Surrogate-model predictions

{"compound": "diamond", "system": "N_C-Si_C complex", "method": "surrogate HSE06", "remark": "shallow levels aren't counted", "transition level above valence band (0/-1) [eV]": 4.3}
{"compound": "monoclinic HfO2", "system": "Fe on Hf's site next to Li on Hf's site", "method": "ML-estimated HSE06", "remark": "shallow levels aren't counted", "position of the +1/0 level above the VBM [eV]": 0.68}
{"compound": "2H-WS2", "system": "nearest-neighbour pair of Cu on the W sublattice and the Li-on-W substitution", "method": "ML-estimated HSE06", "remark": "shallow levels aren't counted", "0/-1 charge-state transition energy above the VBM [eV]": 0.23}
{"compound": "θ-Al2O3", "system": "substitutional Ag on the Al sublattice paired with Te substituting for O", "method": "ML-predicted HSE06", "remark": "shallow levels aren't counted", "transition level above valence band (+4/+3) [eV]": 0.47}
{"compound": "crystalline InGaZnO4, with Ga and Zn ordered in rows", "system": "N in place of one O atom beside a K atom occupying a Ga site", "method": "surrogate HSE06", "remark": "shallow levels aren't counted", "transition level above valence band (+3/+2) [eV]": 1.18}
{"compound": "β-Ga2O3", "space_group": "C2/m", "system": "Lu_Ga-N_O complex", "method": "ML-estimated HSE06", "remark": "shallow levels aren't counted", "transition level above valence band (+4/+2) [eV]": 0.76}
{"compound": "wurtzite AlN", "system": "complex of As at a N site and substitutional Zn on the Al sublattice", "method": "ML-HSE06", "remark": "shallow levels aren't counted", "+3/+2 ionization level above the VBM [eV]": 0.55}
{"compound": "4H-SiC", "system": "single Fe interstitial directly beside a single P atom replacing Si", "method": "ML-estimated HSE06", "remark": "shallow levels aren't counted", "thermodynamic +1/0 level above the valence band [eV]": 3.08}
{"compound": "monoclinic ZrO2", "space_group": "P21/c", "system": "nearest-neighbor pair of boron on the zirconium site and silver at a zirconium site", "method": "surrogate HSE06", "remark": "shallow levels aren't counted", "+1/0 level, VBM-referenced [eV]": 0.69}
{"compound": "zinc-blende GaP", "space_group": "F-43m", "system": "nearest-neighbour configuration of the Y-on-Ga substitution and substitutional F on the P site", "method": "estimated HSE06", "remark": "shallow levels aren't counted", "transition level for +1/0 relative to the VBM [eV]": 1.03}
{"compound": "bixbyite In2O3", "system": "vacant O site beside Li on the In site", "method": "ML-HSE06", "remark": "shallow levels aren't counted", "transition level for +1/0 relative to the VBM [eV]": 0.68}
{"compound": "low quartz (SiO2)", "system": "F on O's site next to K on Si's site", "method": "surrogate HSE06", "remark": "shallow levels aren't counted", "ε(+1/0) referenced to the valence band edge [eV]": 1.02}
{"compound": "diamond cubic Si", "space_group": "Fd-3m", "system": "Co at an interstitial site and Sc substituting for Si side by side", "method": "ML-estimated HSE06", "remark": "shallow levels aren't counted", "ε(+1/0) above the valence band maximum [eV]": 0.09}
{"compound": "zinc-blende ZnS", "system": "complex of tantalum at a zinc site and a sulfur vacancy", "method": "surrogate HSE06", "remark": "shallow levels aren't counted", "E(0/-1) − E_VBM [eV]": 2.39}
{"compound": "zircon-type HfSiO4", "system": "La_Si-H_i pair", "method": "estimated HSE06", "remark": "shallow levels aren't counted", "thermodynamic charge transition level (+1/0) from the valence band [eV]": 1.1}
{"compound": "HfZrO4", "space_group": "Pc", "system": "Ta on the Zr sublattice as a nearest neighbour of Na substituting for Zr, an ordered alloy", "method": "ML-estimated HSE06", "remark": "shallow levels aren't counted", "(+2/+1) level measured from the valence band maximum [eV]": 0.53}
{"compound": "wurtzite GaN", "system": "nearest-neighbor pair of a Cu interstitial and S at a N site", "method": "ML-HSE06", "remark": "shallow levels aren't counted", "+2/0 level relative to the VBM [eV]": 2.57}
{"compound": "rhombohedral LaAlO3", "system": "complex of S replacing an O atom and a V_Al vacancy", "method": "ML-estimated HSE06", "remark": "shallow levels aren't counted", "ε(+3/+2) above the valence band maximum [eV]": 1.74}
{"compound": "fluorite CaF2", "system": "complex of Hf substituting for Ca and Ti replacing a Ca atom", "method": "surrogate HSE06", "remark": "shallow levels aren't counted", "transition level above valence band (+1/0) [eV]": 7.99}
{"compound": "ZrSiO4", "space_group": "I41/amd", "system": "Sn-on-Zr substitution adjacent to a vacancy on the Zr sublattice", "method": "ML-predicted HSE06", "remark": "shallow levels aren't counted", "transition level for +1/0 relative to the VBM [eV]": 1.03}
{"compound": "anatase (TiO2)", "system": "vacancy on the O sublattice with substitutional Cu on the Ti site as its nearest neighbour", "method": "ML-HSE06", "remark": "shallow levels aren't counted", "location of ε(+1/0) above the valence band edge [eV]": 1.59}
{"compound": "antiferrodistortive SrTiO3", "system": "Y atom occupying a Ti site beside Al at a Ti site", "method": "estimated HSE06", "remark": "shallow levels aren't counted", "0/-2 thermodynamic level (from VBM) [eV]": 0.55}